Machine-learning estimates, not calculations

Compound & Theory & Remark & Work of separation [J/m²] \\
\hline
Fd-3m Pd13Te3(111) on R-3c InF3(0001) & ML-estimated r2SCAN+rVV10 & this method failed a lab check: work of separation & 0.8 \\
orthorhombic W$_2$C(101)/tetragonal Ti$_2$N(111) junction & ML-estimated r2SCAN+rVV10 & - & 4.4 \\
hexagonal Pd$_2$Si(10$\bar{1}$0)/hcp Tl(10$\bar{1}$0) junction & ML-estimated r2SCAN+rVV10 & - & 1.7 \\
trigonal Ni$_2$In$_3$(01$\bar{1}$1)/rhombohedral CuRhO$_2$(01$\bar{1}$2) junction & ML-estimated r2SCAN+rVV10 & this method failed a lab check: work of separation & 1.8 \\
perovskite CaSnO$_3$(001)/cubic Si(100) junction & ML-estimated r2SCAN+rVV10 & - & 2.4 \\
ε-Cu$_{15}$Si$_4$(110)/tetragonal MnF$_2$(100) junction & ML-estimated r2SCAN+rVV10 & this method failed a lab check: work of separation & 0.7 \\
Fm-3m Ni(111) on P-3m1 Ta2C(0001) & ML-estimated r2SCAN+rVV10 & - & 5.5 \\
cubic HoTe(100)/half-Heusler TaRuSb(110) junction & ML-estimated r2SCAN+rVV10 & this method failed a lab check: work of separation & 1.8 \\